Estimates, from a fitted model

# ML-estimated fundamental gap [electron-volts]; ML-estimated tensile modulus [GPa]; ML-estimated static dielectric constant
Dy5AgSe8 = 1.71, 71, 16.0
Li2MnBr4 = 4.52, 27.5, 8.2
Ge0.03Mn0.97Se = 2.97, 42.1, 10.4
Cs3Bi0.6Sb1.4Br9 (P-3m1) = 2.43, 18.5, 13.6
Zr0.04Hf0.96O2 = 5.64, 271, 19.1
Cd6Sb7 = 0.45, 51, 28.2
orthorhombic Ca2Cr1.9Fe0.1O5 (Ima2) = 1.91, 168, 12.8
Be0.15Mn0.85O = 3.66, 144, 15.9
Ca5(Bi7S13)2 = 1.02, 56, 53
Li3Pr2Ga3Pb2O13 = 2.90, 143, 17.5
LaZn3N3 = 1.49, 187, 24.6
Ag2Ga2GeSe6 = 1.96, 49.4, 10.6
BaAl2O3F2 = 7.21, 132, 10.1
Ba2GaAgSe4 = 2.04, 53, 12.0
trigonal Cs3Sb1.5Bi0.5Cl9 (P321) = 2.81, 18.2, 11.6
KSb1.8Ce0.2 = 0.53, 30.4, 16.7